# Estimates from a network trained on simulations (not first-principles results)

tetragonal IrRuLaAs2 [No. 129]; ML-r2SCAN; bulk modulus: 157 GPa
orthorhombic Nb5SeRu6 [No. 71]; ML-r2SCAN; bulk modulus: 237 GPa
trigonal V2Ga3Pb3SbO14 [No. 150]; ML-r2SCAN; bulk modulus: 77 GPa
orthorhombic Sn3Ag5 [No. 63]; ML-r2SCAN; bulk modulus: 75 GPa
laurionite (PbOHCl); ML-r2SCAN; bulk modulus: 32 GPa
monoclinic SnV3Ta9Zr7 [No. 7]; ML-r2SCAN; bulk modulus: 135 GPa
tetragonal WY4As4 [No. 87]; ML-r2SCAN; bulk modulus: 81 GPa
tetragonal Ir4Mg2Sc2B [No. 139]; ML-r2SCAN; bulk modulus: 160 GPa
Y6Zn5Ga [Cmmm]; ML-r2SCAN; bulk modulus: 67 GPa
monoclinic Hg2Ag10Ga3Mg5Te20 [No. 8]; ML-r2SCAN; bulk modulus: 40 GPa
Cd(SCI)Br [Pnma]; ML-r2SCAN; bulk modulus: 14 GPa
tetragonal Mg2Zn4TePd2 [No. 99]; ML-r2SCAN; bulk modulus: 78 GPa